Machine-learning estimates, not calculations

[ML-estimated r2SCAN+rVV10] tetragonal ScPO4(110) on a cubic BaSnO3(100) substrate: work of separation = 0.99 J/m2